A fitted model's guesses for real and hypothetical materials (not calculations).

Compound	Space group	Case	Method	Remark	Result
Au(001) deposited on Ta2O5(110)	-	-	ML-r2SCAN+rVV10	this method failed a lab check	work of separation 0.8 J/m2
ThNiAuGaAl	P4/nmm	(001) surface plane	ML-r²SCAN	-	surface formation energy 1.6 J/m2
Ba3CaTi4O12	I4mm	Ba migration by the vacancy mechanism, charge: 2, path: the easiest	ML-HSE06 on a learned potential's paths	-	activation energy for migration 4.3 eV
GdTe3	Cmcm	neutral Te vacancy, Te-rich	ML-r2SCAN+rVV10	-	energy of formation 0.7 eV
non-crystalline In0.56B0.44O1.072N0.285	-	-	ML-r2SCAN with HSE06's shift	a learned potential made the glass; this method failed a lab check	predicted optical band gap (Tauc) 2.9 eV
ZnAlSbTe	R3m	Mg on Al's site, in the growth that favours it most	ML-r2SCAN+rVV10 with HSE06 band edges	further charges may be stable	formation energy with the Fermi level at midgap 0.4 eV
non-crystalline Al0.61Si0.39O1.43N0.177	-	-	ML-r²SCAN	a learned potential made the glass	dielectric constant κ (static) 7.1
TaV3	Fm-3m	-	ML-r²SCAN	-	mean linear CTE at 300 K 8 ×10⁻⁶ K⁻¹
Sc6TiBe2Ga2O16	Ia-3	-	ML-r2SCANh	-	static relative permittivity 19
C	P63/mmc	dilute Pd solute	ML-r2SCAN+rVV10	-	solution energy relative to the elemental solute 6.2 eV
TlIrF2Cl8	P-1	-	ML-r2SCAN+rVV10	-	CBM effective mass 10 m0
TmNi2Si2	I4/mmm	(310) surface plane	ML-r²SCAN	-	E_vac − EF 4.2 eV
CuAlO2	R-3m	interstitial hydrogen	ML-r2SCAN with HSE06 band edges	further charges may be stable	acceptor level (0/1−) above Ev 2.5 eV
Ca2Cu3Sb2Rh5Au2	I4/mmm	-	ML-r²SCAN	-	modulus of elasticity in shear 45 GPa
CaNiIn5	P4/mmm	-	ML-r²SCAN	-	modulus of elasticity in shear 29 GPa
YGaN2	Pmc2_1	-	ML-HSE	-	optical dielectric constant 5.7